Formula & Space group & System & Theory & Migration barrier [eV] \\
\hline
Ba1 Ge1 Sc1 & P4/nmm, no. 129 & diffusion of interstitial scandium, path: the easiest & ML-r2SCAN on a learned potential's paths & 0.7 \\
palmierite-type strontium orthovanadate & - & strontium vacancy migration, ion charge: 2, path: the easiest & ML-r2SCAN on a learned potential's paths & 1.1 \\
F2 La2 O9 Rb2 Se3 & Cm, no. 8 & fluorine vacancy migration, ion charge: -1, path: the easiest & ML-r2SCAN on a learned potential's paths & 0.7 \\
Ni2Ga & P42/n & Ni migration by the interstitial mechanism, path: the easiest & ML-r2SCAN on a learned potential's paths & 0.3 \\